# Approximate values from a learned model for known or invented materials

Compound, Symmetry, Case, Functional, Remark, Formation energy with Fermi level in mid gap [eV]
CdAs2, No. 98, "Mn_As, in the growth that favours it most", ML-r2SCAN+rVV10 with HSE06 band edges, further charges may be stable, 1.79
K4Rb6Ta5Ag5S20, No. 5, "F_S, in the growth that favours it most", ML-r2SCAN+rVV10 with HSE06 band edges, further charges may be stable, 1.73